Machine-learning estimates, not calculations

a film of hexagonal NbGe₂(0001) on tetragonal CoGa₃(111) was studied in ML-r2SCAN+rVV10, where its work of separation equals 2.4 J/m².
Within ML-r2SCAN+rVV10, TaN(112̄0) (ε-TaN type) covered by Ce(111) (remark: this method has passed no lab check, and failed one on pairs that react) is found to have a work of separation of 3.2 J/m².
a film of cubic PbS(111) on rhombohedral TlBiS₂(101̄1) was studied in ML-r2SCAN+rVV10, where its work of separation equals 0.5 J/m².
Within ML-r2SCAN+rVV10, Pm-3m MgPd(111) on Fm-3m Ag(111) is found to have a work of separation of 2.3 J/m².
Within ML-r2SCAN+rVV10, a film of cubic VIr₃(110) on hexagonal Nb₂GaC(101̄0) is found to have a work of separation of 3.3 J/m².
Within ML-r2SCAN+rVV10, a film of orthorhombic Cr₃C₂(001) on orthorhombic Ni₂Si(101) is found to have a work of separation of 4.2 J/m².
a film of cubic PrMg₂(111) on tetragonal Ni₃P(110) was studied in ML-r2SCAN+rVV10, where its work of separation equals 2.7 J/m².
P4/mmm Ca3BN3(110) on R-3c NaNO3(10-14) was studied in ML-r2SCAN+rVV10, where its work of separation equals 0.7 J/m².
Within ML-r2SCAN+rVV10, a film of hexagonal Zr(101̄0) on cubic Bi₁₂GeO₂₀(100) (remark: this method failed a lab check: work of separation) is found to have a work of separation of 4.3 J/m².
Within ML-r2SCAN+rVV10, a film of cubic HfW₂(100) on cubic HoTl(110) is found to have a work of separation of 3.5 J/m².
Within ML-r2SCAN+rVV10, a film of cubic GaN(100) on rhombohedral RbLaS₂(101̄4) is found to have a work of separation of 2.1 J/m².
Within ML-r2SCAN+rVV10, Fd-3m MgCu2(111) on P-4m2 InGaAs2(100) [zincblende (110)] (remark: this method failed a lab check: work of separation) is found to have a work of separation of 1.6 J/m².
Within ML-r2SCAN+rVV10, a film of tetragonal WB(112) on tetragonal ZrH₂(101) is found to have a work of separation of 2.9 J/m².
Within ML-r2SCAN+rVV10, Pm-3m HoHg(110) on Pnnm RuAs2(101) (remark: this method failed a lab check: work of separation) is found to have a work of separation of 2.6 J/m².
Within ML-r2SCAN+rVV10, a film of cubic Ca(100) on orthorhombic TiB(001) is found to have a work of separation of 2 J/m².
Within ML-r2SCAN+rVV10, a film of cubic BeS(111)A on rhombohedral TlErS₂(0001) is found to have a work of separation of 0.3 J/m².
Within ML-r2SCAN+rVV10, a film of trigonal SnS₂(0001) on cubic CdTe(110) is found to have a work of separation of 0.2 J/m².
Within ML-r2SCAN+rVV10, a film of tetragonal In(110) on monoclinic Hf₂Te(001) is found to have a work of separation of 1 J/m².
Within ML-r2SCAN+rVV10, a film of hexagonal Y₅Si₃(0001) on cubic Na₂Te(111) (remark: this method failed a lab check: work of separation) is found to have a work of separation of 0.9 J/m².
a film of cubic Th(100) on cubic NdZn(100) was studied in ML-r2SCAN+rVV10, where its work of separation equals 2.5 J/m².
a film of tetragonal TaNi₂(001) on tetragonal Ba₃SiO₅(001) was studied in ML-r2SCAN+rVV10 (remark: this method failed a lab check: work of separation), where its work of separation equals 1.2 J/m².
a film of cubic Si(100) on cubic ZnCr₂O₄(100) was studied in ML-r2SCAN+rVV10, where its work of separation equals 2.9 J/m².
a film of cubic PbS(110) on cubic YPtSb(110) was studied in ML-r2SCAN+rVV10, where its work of separation equals 1.1 J/m².
Within ML-r2SCAN+rVV10, Fm-3m Au(110) on Pm-3m ZrRu(111) is found to have a work of separation of 3.7 J/m².